Output of a DFT surrogate for known or invented materials:

| compound | functional | electron barrier [eV] |
|---|---|---|
| RuAl(110) on CeO2(110) (fluorite structure) | ML-r2SCAN+rVV10 with HSE06 band edges | 0.74 |